Machine-learning estimates, not calculations

C migration by the interstitial mechanism in ZrSiO4 (I41/amd) (zircon-type, charge 0) was studied in estimated r2SCAN, where its migration barrier equals 1.71 eV.

V(As)-mediated N(As) diffusion in zinc-blende AlAs (charge state +1) was studied in ML-estimated r2SCAN, where its migration barrier equals 2.63 eV.

Cr migration by the interstitial mechanism in WSe2 (P63/mmc) (bulk 2H, charge 0) was studied in ML-HSE06, where its migration barrier equals 1.06 eV.

Si migration by the interstitial mechanism in ZrO2 (P21/c) (monoclinic, charge 0) was studied in surrogate HSE06, where its migration barrier equals 2.23 eV.

Co diffusing interstitially in hexagonal BN (charge state +1) was studied in estimated r2SCAN, where its migration barrier equals 0.15 eV.

Within ML-r2SCAN, Zr diffusing interstitially in hexagonal La2O3 (charge state +2) is found to have a migration barrier of 1.62 eV.

Within ML-estimated HSE06, Cr diffusing interstitially in bixbyite In2O3 (charge state +1) is found to have a migration barrier of 0.79 eV.

Hf migration by the interstitial mechanism in SnO (P4/nmm) (tetragonal, charge +2) was studied in estimated r2SCAN, where its migration barrier equals 1.33 eV.

Pt migration by the interstitial mechanism in ZnTe (F-43m) (zinc-blende, charge 0) was studied in estimated HSE06, where its migration barrier equals 0.59 eV.

Within ML-estimated r2SCAN, V(Si)-mediated Co(Si) diffusion in 4H-SiC (charge state +1) is found to have a migration barrier of 5.34 eV.

Within estimated HSE06, Sb migration by the vacancy mechanism in CaF2 (Fm-3m) (fluorite-type, on Ca's site, paired with a vacancy of Ca, charge +1) is found to have a migration barrier of 2.76 eV.

Within ML-r2SCAN, Fe diffusing interstitially in ordered zinc-blende In0.5Ga0.5As (charge state 0) is found to have a migration barrier of 0.31 eV.

Within ML-estimated r2SCAN, Nb migration by the interstitial mechanism in Al2O3 (C2/m) (θ-phase, charge +1) is found to have a migration barrier of 0.78 eV.

Within ML-predicted r2SCAN, Co diffusing interstitially in ordered zinc-blende Si0.5Ge0.5 (charge state 0) is found to have a migration barrier of 0.42 eV.

Within surrogate r2SCAN, V(Zn)-mediated As(Zn) diffusion in zinc-blende ZnS (charge state +1) is found to have a migration barrier of 2.18 eV.

Ta diffusing interstitially in wurtzite BeO (charge state +2) was studied in estimated HSE06, where its migration barrier equals 2.06 eV.

Within estimated r2SCAN, C diffusing interstitially in zinc-blende ZnSe (charge state -2) is found to have a migration barrier of 1 eV.

Within surrogate r2SCAN, Ru diffusing interstitially in rhombohedral LiTaO3 (charge state 0) is found to have a migration barrier of 1.34 eV.

Within surrogate HSE06, C diffusing interstitially in zinc-blende GaSb (charge state -2) is found to have a migration barrier of 0.86 eV.

Within estimated HSE06, Ta diffusing interstitially in wurtzite AlN (charge state +1) is found to have a migration barrier of 1.87 eV.

Au diffusing interstitially in polar orthorhombic HfO2 (charge state 0) was studied in surrogate HSE06, where its migration barrier equals 1.32 eV.

Within ML-r2SCAN, W diffusing interstitially in diamond-cubic Si (charge state 0) is found to have a migration barrier of 1.88 eV.

Within estimated r2SCAN, B diffusing interstitially in wurtzite ZnO (charge state -1) is found to have a migration barrier of 1.33 eV.

Within surrogate r2SCAN, Hf migration by the interstitial mechanism in Si2N2O (Cmc21) (orthorhombic, charge 0) is found to have a migration barrier of 1.18 eV.

Within ML-estimated r2SCAN, Zr diffusing interstitially in cuprite Cu2O (charge state +2) is found to have a migration barrier of 0.66 eV.

Cl migration by the interstitial mechanism in MoS2 (P63/mmc) (bulk 2H, charge +1) was studied in ML-HSE06, where its migration barrier equals 0.8 eV.

V(Cd)-mediated Sn(Cd) diffusion in zinc-blende CdTe (charge state -2) was studied in surrogate HSE06, where its migration barrier equals 1.65 eV.

Within ML-r2SCAN, F diffusing interstitially in fluorite-type NiSi2 is found to have a migration barrier of 0.73 eV.

Sb diffusing interstitially in diamond-cubic Ge (charge state +2) was studied in ML-r2SCAN, where its migration barrier equals 1.19 eV.

Vanadium migration by the interstitial mechanism in Ga2O3 (C2/m) (β-phase, charge +5) was studied in ML-estimated HSE06, where its migration barrier equals 1.08 eV.

Within ML-predicted HSE06, Mo migration by the interstitial mechanism in C (Fd-3m) (diamond-cubic, charge +1) is found to have a migration barrier of 2.77 eV.

Ni diffusing interstitially in zinc-blende GaAs (charge state +2) was studied in ML-predicted r2SCAN, where its migration barrier equals 0.58 eV.